Rough figures, taken from calculations and perturbed at random

Q: What does approximate HSE06 give for the nearest-neighbour pair of a single Ti atom replacing Hf and one Al atom in place of a host Zr atom in HfZrO4 (space group Pc) (an ordered alloy) (remark: the host may rearrange around Al_Zr–Ti_Hf(+2); the host may rearrange around Al_Zr(+1); the host may rearrange around Ti_Hf(+2))?
A: The binding energy (Fermi level at the host's own trapped hole's level) is 0.08 eV.